README: all listed values are machine-learned estimates of what the stated method would give and should not be cited as calculations or measurements. Some random noise has been added.

The separation energy per unit area (after relaxation, impurity kept on the side that minimizes the energy) for an interface holding boron impurities at 1.0e15 cm⁻² between Nb(110) and Ti-ended Ti$_{5}$Si$_{3}$(0001) (remark: this method has passed no lab check, and failed one on pairs that react), according to ML-estimated r2SCAN+rVV10, is 4.7 J/m^2.
At the ML-estimated r2SCAN+rVV10 level, the impurity-modified work of separation for the Sb(0001)/Ta-ended Ta$_{2}$N(10-11) stack with sulfur at 0.89 monolayer coverage between the layers (remark: this method has passed no lab check, and failed one on pairs that react) is 0.4 J/m^2.
Density functional theory with ML-estimated r2SCAN+rVV10 puts the work of separation (relaxed separated slabs minus the joined interface, per unit area, with the impurity on its preferred side) for the Au(001)-on-Ta$_{2}$B(101) interface carrying 2/3 ML of oxygen (remark: this method has passed no lab check, and failed one on pairs that react) at 0.7 J/m^2.
As for an overlayer of Rh(111) on Pt-ended PtCoO$_{2}$(0001) with chlorine at an areal density of 4.2 nm^-2 at the buried interface (remark: this method has passed no lab check, and failed one on pairs that react), the work of separation after relaxation with ML-estimated r2SCAN+rVV10 comes out at about 2.18 J/m^2.
ML-estimated r²SCAN | TiN(001)/N-ended Ta$_{2}$N(-12-11) with phosphorus at 12.7 atoms per nm² between film and substrate (remark: not checked against measurements) | relaxed separation work | about 0.6 J/m^2
Method: ML-estimated r²SCAN; property: work of separation after relaxation; structure: the Rh(001)/O-ended PdCoO$_{2}$(0001) interface after the addition of 7.3e14 hydrogen atoms per square centimetre (remark: not checked against measurements); value: 0.8 J/m^2.
ML-estimated r2SCAN+rVV10 film-substrate work of separation (including relaxation, with the impurity remaining on the surface where it is more stable) for the Os(0001)-on-Nb$_{2}$O$_{5}$(111) interface carrying 6.0e14 atoms/cm² of hydrogen (remark: this method failed a lab check: a work of adhesion's change between two substrates): 1.3 J/m^2.
For reference, the ML-estimated r2SCAN+rVV10 work of separation for a film of Mo(110) on LaOCl(001) with 9.5 boron atoms per square nanometre at the interface (remark: this method failed a lab check: a work of adhesion's change between two substrates) is 0.3 J/m^2.
As for Ca(111) deposited over boron at an areal density of 4.1 nm^-2 on Ti-ended Ti$_{2}$AlC(0001) (remark: not checked against measurements), the interfacial work of separation (both surfaces relaxed, impurity retained by the one that binds it more strongly) with ML-estimated r²SCAN comes out at 2.5 J/m^2.
When the Au(001)/CoSi(110) interface after the addition of an amount of nitrogen equivalent to 1.00 ML (remark: not checked against measurements) is treated with ML-estimated r²SCAN, the work of separation (relaxed separated slabs minus the joined interface, per unit area, with the impurity on its preferred side) is 0.34 J/m^2.
The ML-estimated r2SCAN+rVV10 value of the relaxed separation work for the Sn(100)/TaSi$_{2}$(10-11) stack with 0.42 ML of oxygen between the layers (remark: this method has passed no lab check, and failed one on pairs that react) is 1.0 J/m^2.
In the ML-estimated r2SCAN+rVV10 description of the Al$_{3}$Sc(111)/B-ended HfB$_{2}$(0001) interface with 11.8 nitrogen atoms per square nanometre (remark: this method has passed no lab check, and failed one on pairs that react), the interfacial work of separation is 1.4 J/m^2.
In the case of Si$_{2}$N$_{2}$O(110) coated with Sc(0001), with sulfur at 5.0 atoms per nm² at the boundary (remark: not checked against measurements), the relaxed work of separation (impurity left on the energetically preferred surface) from ML-estimated r²SCAN is 2.0 J/m^2.
For the relaxed work of separation (cost per unit area of detaching the film, with the impurity on the more favourable face) of a film of Rh(111) on corundum-type Al$_{2}$O$_{3}$(0001) with boron impurities at 6.4e14 cm⁻² at the interface (remark: this method failed a lab check: a work of adhesion's change between two substrates), ML-estimated r2SCAN+rVV10 yields 2.88 J/m^2.
Within ML-estimated r²SCAN, the relaxed work of separation (impurity left on the energetically preferred surface) for the Al$_{3}$Sc(111)-on-Ta$_{2}$C(01-11) interface carrying 4.6 chlorine atoms per square nanometre (remark: not checked against measurements) comes to about 0.2 J/m^2.
For the K(110)/Hf-ended HfB$_{2}$(0001) junction incorporating 6.3e14 fluorine atoms per square centimetre (remark: not checked against measurements), ML-estimated r²SCAN gives the work of separation (relaxed, with the impurity staying on whichever surface gives the lower energy) as 0.5 J/m^2.
According to ML-estimated r2SCAN+rVV10, the relaxed separation work (lower of the values for leaving the impurity on the film or on the substrate) for the In(101)-on-HfSiO$_{4}$(101) interface carrying a sheet density of 1.1e15 chlorine atoms per cm² (remark: this method failed a lab check: a work of adhesion's change between two substrates) equals about 0.8 J/m^2.
[ML-estimated r²SCAN] The separation energy per unit area (after relaxation, impurity kept on the side that minimizes the energy) for a film of V(110) on NaF(001) with 9.6 atoms of carbon per square nanometre at the interface (remark: not checked against measurements) is 0.6 J/m^2.
